Crystal  Symmetry  System  Theory  Energy to exchange two nearby atoms [eV]
NbTe  #194  pair of Nb_Te and Te_Nb antisite defects, charge: 0  ML-r²SCAN  4.75
HfCr3Ge2  P63/mmc  Cr and Hf on each other's sites, charge: 0  ML-r²SCAN  1.39
CrFe2Rh9  #123  pair of Fe_Rh and Rh_Fe antisite defects, charge: 0  ML-r²SCAN  0.04
Au5Pm3  #189  pair of Pm_Au and Au_Pm antisite defects, charge: 0  ML-r²SCAN  2.28
Al2GePd3  #194  pair of Al_Pd and Pd_Al antisite defects, charge: 0  ML-r²SCAN  1.48
Bi4Ca6O30Ti9  #4  pair of Ti_Ca and Ca_Ti antisite defects, charge: 0  ML-r²SCAN  1.75
GePTe3  #162  pair of P_Te and Te_P antisite defects, charge: 0  ML-r2SCAN+rVV10  0.84
Al2CoNi4SnZn2  #65  pair of Co_Ni and Ni_Co antisite defects, charge: 0  ML-r²SCAN  -0.07
As2GeSiTaTi  #38  pair of As_Si and Si_As antisite defects, charge: 0  ML-r²SCAN  0.54
CdZnO2  R-3m  Cd and Zn on each other's sites, charge: 0  ML-r²SCAN  -0.05
Y16PdAl15O48  P-1  Y and Al on each other's sites, charge: 0  ML-r²SCAN  2.46
CCr2N  #194  pair of N_Cr and Cr_N antisite defects, charge: 0  ML-r²SCAN  11.04
Al2Ba3Sb2  #71  pair of Al_Sb and Sb_Al antisite defects, charge: 0  ML-r²SCAN  1.03
ordered In0.75Ga0.25As  #215  pair of Ga_In and In_Ga antisite defects, charge: 0  ML-r2SCAN+rVV10  -0.11
CoCu5Y6  #71  pair of Cu_Y and Y_Cu antisite defects, charge: 0  ML-r²SCAN  2.15
CoGa2TeO8  Cmmm  Te and Co on each other's sites, charge: 0  ML-r²SCAN  1.06
Ca2GaO3VZn  #129  pair of Ga_Ca and Ca_Ga antisite defects, charge: 0  ML-r²SCAN  3.70
ZnSnO3  C2/c  Zn and Sn on each other's sites, charge: 0  ML-r2SCAN+U  0.84
AgAsGaO3SeZn  #2  pair of Ag_Zn and Zn_Ag antisite defects, charge: 0  ML-r²SCAN  0.78
AlSbF6  R-3  Sb and Al on each other's sites, charge: 0  ML-r²SCAN  1.87
BReTi  #189  pair of Re_B and B_Re antisite defects, charge: 0  ML-r²SCAN  3.34
ordered Ga0.5In0.5N  #26  pair of In_Ga and Ga_In antisite defects, charge: 0  ML-r²SCAN  -0.07
Na2Cu2USe4  C2/m  Na and U on each other's sites, charge: 0  ML-r²SCAN  1.45
CoMoP  #62  pair of Co_Mo and Mo_Co antisite defects, charge: 0  ML-r²SCAN  2.36